Ag₂AlBa₄Ga (space group R3̄m) was studied in ML-DFT (r2SCAN), where its shear wave velocity equals 1.50 km/s.
Within ML-r²SCAN+rVV10, BaSm2Se2S2 (space group Cccm) is found to have a mean atomic volume of 28.5 A^3/atom.
Within ML-DFT (r2SCAN), IrPd₂Rh₂Ru (space group C2/m) is found to have a hyperbolic spectral bandwidth Δ(ħω) of 0.000 eV.
Within ML-DFT (r2SCAN), Hf₃Ir (space group R3̄m) (remark: probably metallic, and in good metals electrons carry most of the heat) is found to have a theoretical minimum κL of 0.573 W/m-K.